Properties predicted by machine learning for known or invented materials (not simulated directly)

Calculations on Ru5Si3(110) on Ba2SnO4(001) with ML-r2SCAN+rVV10 with HSE06 band edges (remark: this method failed a lab check) yield an Ec − EF at the interface of 1.02 eV. With ML-r2SCAN+rVV10 with HSE06 band edges, we obtain for Fm-3m Cu(111) on R-3m Sr2NI(0001) (remark: this method failed a lab check) an Ec − EF at the interface of 0.87 eV. Calculations on Bi3Se4(0001) on SrHBr(001) with ML-r2SCAN+rVV10 with HSE06 band edges (remark: this method failed a lab check) yield an Ec − EF at the interface of 2.69 eV. Calculations on PtSi(100) on Bi2Al4O9(001) with ML-r2SCAN+rVV10 with HSE06 band edges (remark: this method failed a lab check) yield an Ec − EF at the interface of 1.42 eV. Calculations on R-3m Bi3Se4(0001) on P213 OsSi(100) with ML-r2SCAN+rVV10 with HSE06 band edges (remark: this method failed a lab check) yield an Ec − EF at the interface of 0.69 eV. With ML-r2SCAN+rVV10 with HSE06 band edges, we obtain for TiTe2(0001) on GdVO4(110) (remark: this method failed a lab check; 4f levels left out) an Ec − EF at the interface of 0.90 eV. Calculations on β-W(100) on As2Te3(001) with ML-r2SCAN+rVV10 with HSE06 band edges (remark: this method failed a lab check) yield an Ec − EF at the interface of 0.20 eV. Calculations on Ta2C(0001) on Ba2ZnAs2(010) with ML-r2SCAN+rVV10 with HSE06 band edges (remark: this method failed a lab check) yield an Ec − EF at the interface of 0.09 eV. Calculations on LaBi(100) on Cs2ZrCl6(100) with ML-r2SCAN+rVV10 with HSE06 band edges (remark: this method failed a lab check) yield an Ec − EF at the interface of 0.76 eV. Calculations on NiAl(110) on SnO(001) with ML-r2SCAN+rVV10 with HSE06 band edges (remark: this method failed a lab check) yield an Ec − EF at the interface of -0.21 eV. With ML-r2SCAN+rVV10 with HSE06 band edges, we obtain for Ti2O3(01-12) on NaF(100) (remark: this method failed a lab check) an Ec − EF at the interface of 1.28 eV. With ML-r2SCAN+rVV10 with HSE06 band edges, we obtain for Pt(110) on rhombohedral GeTe(11-20) (remark: this method failed a lab check) an Ec − EF at the interface of 0.67 eV. Calculations on Bi(0001) on InNbO4(110) with ML-r2SCAN+rVV10 with HSE06 band edges (remark: this method failed a lab check) yield an Ec − EF at the interface of 1.41 eV. Calculations on Y2C(0001) on Y2SiO5(11-1) with ML-r2SCAN+rVV10 with HSE06 band edges (remark: this method failed a lab check) yield an Ec − EF at the interface of 1.16 eV. Calculations on TiSi2(021) (Cmcm) on Gd2O3(110) with ML-r2SCAN+rVV10 with HSE06 band edges (remark: this method failed a lab check; 4f levels left out) yield an Ec − EF at the interface of 1.34 eV. Calculations on P63/mmc Ti(0001) on C2/m Sc2Si2O7(110) with ML-r2SCAN+rVV10 with HSE06 band edges (remark: this method failed a lab check) yield an Ec − EF at the interface of 1.09 eV. With ML-r2SCAN+rVV10 with HSE06 band edges, we obtain for Fm-3m Au(111) on P4/ncc Sr3SiO5(101) (remark: this method failed a lab check) an Ec − EF at the interface of 3.37 eV. With ML-r2SCAN+rVV10 with HSE06 band edges, we obtain for Fm-3m NiSi2(110) on P21/m ZrSe3(001) (remark: this method failed a lab check) an Ec − EF at the interface of 0.18 eV. Calculations on Tb(10-10) on tetragonal ZrO2(001), lattice match 2 with ML-r2SCAN+rVV10 with HSE06 band edges (remark: this method failed a lab check; 4f levels left out) yield an Ec − EF at the interface of 0.80 eV. Calculations on ZrN(100) on Ta2O5(100) with ML-r2SCAN+rVV10 with HSE06 band edges (remark: this method failed a lab check) yield an Ec − EF at the interface of 0.32 eV. With ML-r2SCAN+rVV10 with HSE06 band edges, we obtain for V3Ge(100) on ScPtSb(100) (remark: this method failed a lab check) an Ec − EF at the interface of 0.88 eV. With ML-r2SCAN+rVV10 with HSE06 band edges, we obtain for P63/mmc Hf(0001) on P-3m1 Pd3P2S8(0001) (remark: this method failed a lab check) an Ec − EF at the interface of 1.09 eV. Calculations on Ta2AlC(0001) on Sb2Se3(100) with ML-r2SCAN+rVV10 with HSE06 band edges (remark: this method failed a lab check) yield an Ec − EF at the interface of 0.80 eV. Calculations on Pm-3m PrMg(100) on Cmcm BaCu4S3(010) with ML-r2SCAN+rVV10 with HSE06 band edges (remark: this method failed a lab check; 4f levels left out) yield an Ec − EF at the interface of -0.11 eV. With ML-r2SCAN+rVV10 with HSE06 band edges, we obtain for Ta2Ni(110) on BaPdS2(110) (remark: this method failed a lab check) an Ec − EF at the interface of -0.01 eV. Calculations on P63/mmc Tc(0001) on Pnma GeS(100) with ML-r2SCAN+rVV10 with HSE06 band edges (remark: this method failed a lab check) yield an Ec − EF at the interface of 0.59 eV. Calculations on NdCd(110) on TiP2S6(110) with ML-r2SCAN+rVV10 with HSE06 band edges (remark: this method failed a lab check; 4f levels left out) yield an Ec − EF at the interface of 0.38 eV. With ML-r2SCAN+rVV10 with HSE06 band edges, we obtain for Nb3B4(101) on IrOS(111) (Cmce), lattice match 2 (remark: this method failed a lab check) an Ec − EF at the interface of 0.76 eV. Calculations on FePt(001) on rhombohedral LaAlO3(01-12) with ML-r2SCAN+rVV10 with HSE06 band edges (remark: this method failed a lab check) yield an Ec − EF at the interface of 2.21 eV. With ML-r2SCAN+rVV10 with HSE06 band edges, we obtain for WB2(0001) on ScNbO4(110) (remark: this method failed a lab check) an Ec − EF at the interface of 1.01 eV. Calculations on Ti3Al(0001) on hexagonal BN(0001) with ML-r2SCAN+rVV10 with HSE06 band edges (remark: this method failed a lab check) yield an Ec − EF at the interface of 2.15 eV. With ML-r2SCAN+rVV10 with HSE06 band edges, we obtain for Pm-3n Nb3Pt(100) on P-3m1 Tb2O2S(0001), fit 2 (remark: this method failed a lab check; 4f levels left out) an Ec − EF at the interface of 1.07 eV.